# Surrogate-model predictions (not first-principles results)

ML-DFT (r2SCAN) run on CaN2 [I4/mmm] finished: average linear thermal expansion coefficient at 300 K = 19.2 ppm/°C
ML-PBEsol + spin-orbit coupling run on Hf5ZrN4 [C2/m] finished: room-temperature resistivity = 53 micro-ohm cm
ML-hybrid DFT (HSE06) run on SrCo3(HfO3)4 [R3] finished: predicted VBM–CBM gap = 4.43 eV
ML-r2SCAN+rVV10 with HSE06 band edges run on monolayer WSi2N4 on NbC(100) (remark: this method failed a lab check) finished: Schottky barrier to the conduction band = 0.48 eV
ML-DFT (r2SCAN) run on amorphous Y67C8H25 (at.%, ρ = 2.097 g/cm³) (remark: a learned potential made the glass) finished: static dielectric constant ε0 = 15.4
ML-r2SCANh run on Li3Ta3OSe2F12 [P4/n] finished: optical dielectric constant = 2.64
ML-DFT (r2SCAN) run on YP5O14 [P1], neutral Y vacancy, Y-rich finished: ΔEf = 16.49 eV
ML-HSE06 + spin-orbit coupling run on In0.3125Al0.625Ga0.0625As/ZnSe interface grown on InAs(001) (remark: this method failed a lab check) finished: valence band offset (In0.3125Al0.625Ga0.0625As relative to ZnSe) = 0.44 eV
ML-r2SCAN+U and HSE06 run on Fe2CuCrO6 [P1] finished: optical dielectric constant = 6.64
ML-DFT (r2SCAN) run on Hf2VN4 [P-1] finished: predicted VBM–CBM gap = 0.04 eV
an ML model of the study of a defect (r2SCAN, against HSE06's band edges) run on In3AlP4 [I-42m], Fe_In (remark: further charges may be stable) finished: defect formation energy for a midgap Fermi level, minimized over the allowed atomic chemical potentials = 1.52 eV
ML-r2SCAN+rVV10 with HSE06 band edges run on Ir(001)/NaTaO3(010) finished: Schottky barrier to the conduction band = 0.88 eV
ML-DFT (r2SCAN) run on LuSi4As2 [P42/mnm] finished: plasma frequency ωp = 3.19 eV
an ML model of a learned potential run on amorphous Ga0.69Y0.31O0.75N0.5 finished: mass density = 4.71 g/cm³
ML-DFT (r2SCAN) run on Y3Ru2Co9 [P4/nmm] finished: modulus of rigidity (G) = 49 GPa
ML-r2SCAN+rVV10 with HSE06 band edges run on BiOI(001) (P4/nmm) grown on BaTiO3(100) (P4mm), coincidence cell 2 finished: valence band offset (BiOI relative to BaTiO3) = -0.15 eV
ML-DFT (r2SCAN) run on Pd5AgAl6 [P2/m] finished: plasma frequency ωp = 7.04 eV
ML-r2SCAN+rVV10 run on Pt3Sn(111) on MgAl2O4(001) (spinel structure) (remark: this method failed a lab check) finished: work of separation = 0.76 J/m²
ML-r2SCAN+rVV10 run on TaS2I2 [P-1] finished: me* = 1.65 m_0
ML-r2SCAN+rVV10 run on amorphous (Ta2O5)0.442(Y2O3)0.186(Sc2O3)0.142(ZrO2)0.23 (remark: a learned potential made the glass) finished: energy of formation from the elements = -3.41 eV per atom
ML-hybrid DFT (HSE06) run on CsRbNa2F4 [P2/m] finished: predicted VBM–CBM gap = 7.55 eV
an ML model of an optimally tuned hybrid run on Al2MoO6 [C2] finished: predicted VBM–CBM gap = 5.97 eV
an ML model of a dielectric-dependent hybrid + spin-orbit coupling run on PbGe0.75Ti0.25O3/NaSbO3 interface grown on Ba0.5Pb0.5Ti0.25Ge0.75O3(001) (remark: this method failed a lab check) finished: conduction band offset (NaSbO3 relative to PbTi0.25Ge0.75O3) = -1.09 eV
ML-DFT (r2SCAN) run on crystalline Ru3Nb on amorphous ZrO2 (remark: a learned potential made the glass) finished: work of adhesion Wad for rigid separation = 2.80 J/m²
ML-r2SCAN with HSE06 band edges run on titanite-type CaAlSiO4F, B_Si (remark: further charges may be stable) finished: (0/−) acceptor level above the valence band = 1.77 eV
ML-DFT (r2SCAN) run on La6N5 [P-3m1] finished: predicted VBM–CBM gap = 0.00 eV
ML-DFT (r2SCAN) run on BaNiZn2 [R-3m] finished: plasma frequency ωp = 4.47 eV
ML-r2SCAN with HSE06 band edges run on YKSSe [P4/nmm], V_K, under the most favorable growth conditions for the defect (remark: further charges may be stable) finished: E_form (EF at midgap) = 0.20 eV
ML-DFT (r2SCAN) run on BaMgSi [Pnma] (remark: without LO-TO splitting) finished: maximum zone-center phonon frequency (no LO-TO splitting) = 275 cm⁻¹
an ML model of a dielectric-dependent hybrid + spin-orbit coupling run on AgSbO3/LaScO3 interface grown on SrTiO3(001) (remark: this method failed a lab check) finished: conduction band offset (LaScO3 relative to AgSbO3) = 3.95 eV
ML-r2SCAN+rVV10 run on V3Sn(111) (Pm-3n)/B(10-11) (R-3m) (remark: this method failed a lab check) finished: work of separation = 4.90 J/m²
ML-DFT (r2SCAN) run on Si6Ga2SeS7 [R3m] finished: r2SCAN high-frequency relative permittivity = 6.42